# Predictions of a model fitted to DFT for possibly hypothetical materials (not simulated directly)

ML-r²SCAN run on Ga4CuAl3Si8O24 (C2, monoclinic), (10-2)-oriented surface finished: surface energy γ = 1.01 J m-2
ML-RPBE run on WTi3Sc4N8 (R-3m, rhombohedral), (01-12)-oriented surface finished: DFT (RPBE) adsorption energy for O* = -1.13 eV
an ML model of a dielectric-dependent hybrid + spin-orbit coupling run on β-Al0.25Ga1.75O3/β-Al0.5In0.5GaO3 on β-AlGaO3(001) (remark: this method failed a lab check) finished: ΔEc (β-Al0.5In0.5GaO3 relative to β-Al0.25Ga1.75O3) = -0.34 eV
ML-HSE06 + spin-orbit coupling run on AlGaAs (Al content 31.25%)/Al0.8125Ga0.1875As0.125Sb0.875 heterojunction, (110) orientation, at the in-plane lattice constant of GaAs (remark: this method failed a lab check) finished: ΔEv (Al0.3125Ga0.6875As relative to Al0.8125Ga0.1875As0.125Sb0.875) = -0.92 eV
ML-r²SCAN run on Cr13O2 (C2/m, monoclinic) (remark: without LO-TO splitting) finished: highest phonon wavenumber at q = 0 (without LO–TO splitting) = 531 cm-1
ML-r2SCAN+rVV10 run on magnesium selenate (MgSeO4) (Pnma, orthorhombic), (210)-oriented surface finished: ionisation energy = 8.33 eV
ML-r2SCAN+rVV10 run on PtCoO2(0001)/TmN(100) interface (remark: this method failed a lab check) finished: work of interfacial separation = 3.33 J m-2
ML-HSE06 + spin-orbit coupling run on InGaAs (In content 56.25%)/InGaP (In content 43.75%) heterojunction, (001) orientation, at the in-plane lattice constant of GaAs (remark: this method failed a lab check) finished: ΔEc (In0.4375Ga0.5625P relative to In0.5625Ga0.4375As) = 0.61 eV
ML-r²SCAN run on NiMgBr4 (Pn-3, cubic) finished: r2SCAN electronic dielectric constant = 4.00
ML-HSE run on AgRhMg2P2 (P-4m2, tetragonal) finished: estimated VBM–CBM gap = 0.00 eV
ML-r²SCAN run on CuSnTe2 (R-3m), neutral Sn vacancy, Sn-rich finished: energy of formation = 0.58 eV
an ML model of a learned potential run on a-Si24.5Al13.5Sc1.6O38.1N22.4 finished: ρ_mass = 2.78 g/cm³
ML-r2SCAN+rVV10 run on IrSi(011) (MnP structure)/Pb(111) interface (remark: this method failed a lab check) finished: work of separation (WoS) = 1.55 J m-2
ML-r2SCAN+rVV10 with HSE06 band edges run on As(01-12)–1L PdS2 interface (remark: this method failed a lab check) finished: electron Schottky barrier = 0.58 eV
ML-r2SCAN with HSE06 band edges run on Cs2SiF6 (Fm-3m), Si on Cs's site, in the growth that favours it most (remark: further charges may be stable) finished: energy of defect formation with the Fermi level at the gap centre = 2.14 eV
ML-r2SCAN+U run on NiCoPO5H (P-1, triclinic) finished: bulk modulus = 114 GPa